Approximate values from a learned model for real and hypothetical materials (not simulated directly).

[ML-HSE06] InK3Sb2 (P21/c): predicted VBM–CBM gap = 1.2 eV
[ML-r²SCAN+rVV10] Mn2Au(001) [I4/mmm] on C(110) [Fd-3m] (remark: this method failed a lab check): work of separation W_sep = 4.1 J m-2
[ML-r2SCAN] BiNi5Si (Cc), (010) slab: electron work function = 4.4 eV
[ML-r²SCAN+rVV10] Au(001) on Ca-ended CaSnO3(010) (orthorhombic perovskite structure) (remark: this method failed a lab check): work of separation W_sep = 0.9 J m-2
[ML-r2SCAN] Ba16NiSn8V7 (P4/mmm): average linear thermal expansion coefficient at room temperature = 16 10⁻⁶/K
[ML-r²SCAN+rVV10] a-Te71S26Sb3 (remark: a learned potential made the glass): tensile modulus = 18 GPa
[ML-r2SCAN] AgInLa3 (Cmcm), (111) slab: surface energy σ = 0.8 J m-2
[ML-r2SCAN] amorphous La47Zn44Si9 oxide (remark: a learned potential made the glass): low-frequency dielectric constant = 19
[ML-PBEsol] GeNiZn (F-43m), (111) slab: surface energy σ = 1.1 J m-2
[ML-r2SCAN] Au3NaSe4 (C2/m), (10-1) slab: valence band maximum below the vacuum level = 5.4 eV
[ML-r2SCAN] crystalline Mo3ZrN4–a-Al2O3 interface, with 2 interfacial O atoms per nm² (remark: a learned potential made the glass): W_sep (unrelaxed) = 3.0 J m-2
[ML-r2SCAN] CaO2Zn (P21): effective mass of holes = 2.9 mₑ
[ML-r2SCAN] Mg6InSn (P-6m2): predicted VBM–CBM gap = 0.0 eV
[an ML model of a dielectric-dependent hybrid + SOC] BaSnO3/NaNbO3 heterojunction on a (001) SrTiO3 substrate (remark: this method failed a lab check): VBM of BaSnO3 relative to NaNbO3 = -0.4 eV
[ML-r2SCAN] YGa3LiS5 (C2/m): isotropic average of the lattice thermal conductivity tensor at room temperature without isotopic disorder (phonon Boltzmann equation, r2SCAN meta-GGA) = 2.5 W/(m K)
[ML-r2SCAN] Al5Co2Zr4 (P2/m): unscreened plasma frequency = 3.0 eV